At the ML-DFT (r2SCAN) level, Zr2FeSi3Ni3 in Pmm2 shows an estimated VBM–CBM gap of 0.0 eV. According to ML-r2SCAN+rVV10, monoclinic MgWO₄(010) with a rhombohedral GeTe(112̄0) overlayer (remark: this method failed a lab check) has a W_sep of 0.3 J m⁻².